Machine-learning estimates, not calculations

Compound  Theory  Remark  Work of separation [J/m²]
Pb(001)/CaTiO₃(001)  estimated r²SCAN+rVV10  this method failed a lab check: a work of adhesion's change between two substrates  0.4
NbO(110)/Rb₂S₃(100) stack  estimated r²SCAN+rVV10  this method failed a lab check: work of separation  2
PtSn₂(111)/ErMg(111) stack  estimated r²SCAN+rVV10  -  2.6
Sc(0001) on Ti-ended Ti2SnC(0001) (211 MAX structure)  estimated r²SCAN+rVV10  this method has passed no lab check, and failed one on pairs that react  3.4
Pnnm CrB4(101) on Fm-3m ScAs(100)  estimated r²SCAN+rVV10  -  2.1
Pm-3m ZrRu(110) on Pnma YAlO3(001)  estimated r²SCAN+rVV10  this method failed a lab check: work of separation  1.9
Fm-3m TiN(100) on Fm-3m HoN(100)  estimated r²SCAN+rVV10  this method failed a lab check: work of separation  1.2
CuMnAs(001)/HfRu(111) stack  estimated r²SCAN+rVV10  -  3.8
Fd-3m LaRh2(111) on R-3m Ba3P2O8(0001)  estimated r²SCAN+rVV10  this method failed a lab check: work of separation  1.3
Ti₂O(011̄1)/AlGaN₂(100) [wurtzite (11-20)] stack  estimated r²SCAN+rVV10  this method failed a lab check: work of separation  2.6
Nb₆C₅(111̄)/Pd₂B(110) stack  estimated r²SCAN+rVV10  -  3.1
PtGe(011)/hexagonal CdSe(101̄0) stack  estimated r²SCAN+rVV10  this method failed a lab check: work of separation  0.7
ScB₂(101̄1)/Ru₂B₃(101̄0) stack  estimated r²SCAN+rVV10  -  3.8
AgBr(100)/Ba₂ZrO₄(001) stack  estimated r²SCAN+rVV10  -  0.9
NbAs(001)/TiSi₂(111) (Fddd) stack  estimated r²SCAN+rVV10  -  4
Ta₄AlC₃(0001)/hexagonal C(0001) stack  estimated r²SCAN+rVV10  -  1.1
La(111)/RuO₂(110)  estimated r²SCAN+rVV10  this method has passed no lab check, and failed one on pairs that react  4.7
6H SiC(10-10) on Pnma Sr2Ge(100)  estimated r²SCAN+rVV10  -  2
TiSe₂(0001)/Cs₂SnCl₆(111) stack  estimated r²SCAN+rVV10  this method failed a lab check: work of separation  0.3
Cr₃C(001)/NbC(100) stack  estimated r²SCAN+rVV10  -  4.1
MgBe₂N₂(0001)/Si(111) stack  estimated r²SCAN+rVV10  -  1
Ta₃AlC₂(0001)/Ca(100) stack  estimated r²SCAN+rVV10  -  2.1
Ta₄N₅(001)/MgO(100) stack  estimated r²SCAN+rVV10  this method failed a lab check: work of separation  0.8
P6/mmm YSi2(10-10) on P4/mmm BaNb4O6(100)  estimated r²SCAN+rVV10  -  3.2